Machine-learning estimates, not calculations

* Fe(111) (Im-3m)/W(111) (Pm-3n): ML-estimated r²SCAN+rVV10 ideal work of separation (W_sep) 6.39 J m-2
* LiPd(0001) (P-6m2)/SmRh(110) (Pm-3m): ML-estimated r²SCAN+rVV10 ideal work of separation (W_sep) 2.85 J m-2
* BiNbO4(010) (Pnna)/LaRhO3(110) (Pnma): ML-estimated r²SCAN+rVV10 ideal work of separation (W_sep) 1.34 J m-2
* TiH2(112) (I4/mmm)/Nb2B3(010) (Cmcm): ML-estimated r²SCAN+rVV10 ideal work of separation (W_sep) 3.89 J m-2
* P213 RhSi(100) on P63/mmc Tb(0001): ML-estimated r²SCAN+rVV10 ideal work of separation (W_sep) 3.68 J m-2
* Te2SO7(010) (Pmn2_1)/As2Te3(100) (C2/m): ML-estimated r²SCAN+rVV10 ideal work of separation (W_sep) 0.12 J m-2
* Co2Al9(011) (P2_1/c)/Sc2O2S(0001) (P6_3/mmc): ML-estimated r²SCAN+rVV10 (remark: this method failed a lab check: work of separation) ideal work of separation (W_sep) 1.45 J m-2
* In(101) (I4/mmm)/K2Te(111) (Fm-3m): ML-estimated r²SCAN+rVV10 (remark: this method failed a lab check: work of separation) ideal work of separation (W_sep) 0.33 J m-2
* Fd-3m Ti2C(110) on F-43m TiCoSb(110): ML-estimated r²SCAN+rVV10 (remark: this method failed a lab check: work of separation) ideal work of separation (W_sep) 3.08 J m-2
* TaN(100) (Fm-3m)/TiSi2(001) (Cmcm): ML-estimated r²SCAN+rVV10 ideal work of separation (W_sep) 2.27 J m-2
* ScSe(100) (Fm-3m)/Ir(110) (Fm-3m): ML-estimated r²SCAN+rVV10 ideal work of separation (W_sep) 3.42 J m-2
* Pt2Ge3(100) (Pnma)/PtGe(001) (Pnma): ML-estimated r²SCAN+rVV10 ideal work of separation (W_sep) 2.33 J m-2
* Pd2B(101) (Pnnm)/Ti(0001) (P6_3/mmc): ML-estimated r²SCAN+rVV10 ideal work of separation (W_sep) 4.67 J m-2
* Ca(110) (Fm-3m)/Cs2S3(010) (Cmc2_1): ML-estimated r²SCAN+rVV10 (remark: this method failed a lab check: work of separation) ideal work of separation (W_sep) 0.84 J m-2
* Ta(100) (Im-3m)/C(0001) (P6_3/mmc): ML-estimated r²SCAN+rVV10 ideal work of separation (W_sep) 1.54 J m-2
* ZrSi2(001) (Cmcm)/RbTbS2(10-14) (R-3m): ML-estimated r²SCAN+rVV10 (remark: this method failed a lab check: work of separation) ideal work of separation (W_sep) 0.75 J m-2